# Predictions of a model fitted to DFT (not simulated directly)

compound & functional & electron barrier [eV] \\
\hline
BaF2 (110)–Ta (110) interface & ML-r²SCAN+rVV10 with HSE06 band edges & 2.29 \\